Surrogate-model predictions

Task: estimate the ML-HSE06 result for arsenic on the oxygen site next to substitutional potassium on the hafnium sublattice in baddeleyite-type HfO2.
Answer: binding energy (positive if they attract) (Fermi level at mid-gap) 1.31 eV

Task: estimate the surrogate HSE06 result for the Bi_C–V_C complex with charge -2 in SiC (4H).
Answer: diffusion barrier 4.14 eV

Task: estimate the estimated HSE06 result for niobium replacing an aluminum atom paired with a hydrogen interstitial in θ-Al2O3 (space group C2/m).
Answer: binding energy, neutral complex from neutral partners 2.83 eV